YTiAl4 [F-43m] was studied in ML-r2SCAN, where its unscreened plasma energy of the conduction electrons equals 2.66 eV.
Within ML-r2SCAN, Ca2PdPt3Zn4 [P-4m2] is found to have an unscreened plasma energy of the conduction electrons of 4.10 eV.
Ti5Al11 [C2/m] was studied in ML-r2SCAN, where its unscreened plasma energy of the conduction electrons equals 3.03 eV.
BaPd3As2 [C2/m] was studied in ML-r2SCAN, where its unscreened plasma energy of the conduction electrons equals 3.00 eV.
Ti3PdSe [Imma] was studied in ML-r2SCAN, where its unscreened plasma energy of the conduction electrons equals 2.40 eV.
Ca10Al9Ga5Fe12 [Imm2] was studied in ML-r2SCAN, where its unscreened plasma energy of the conduction electrons equals 1.88 eV.
Within ML-r2SCAN, Gd2Hf2SnGePd [Pmm2] is found to have an unscreened plasma energy of the conduction electrons of 2.42 eV.
Within ML-r2SCAN+rVV10, Sr2NiPt3Sb4 [P-4m2] is found to have an unscreened plasma energy of the conduction electrons of 4.02 eV.
Within ML-r2SCAN, Ca2NiPtGa4 [Amm2] is found to have an unscreened plasma energy of the conduction electrons of 4.71 eV.
Within ML-r2SCAN, CoSe2Pd [P4/mmm] is found to have an unscreened plasma energy of the conduction electrons of 3.56 eV.
Within ML-r2SCAN, ZrZnPtGa [I-4m2] is found to have an unscreened plasma energy of the conduction electrons of 4.19 eV.
La3Ir3Si7 [Amm2] was studied in ML-r2SCAN, where its unscreened plasma energy of the conduction electrons equals 3.39 eV.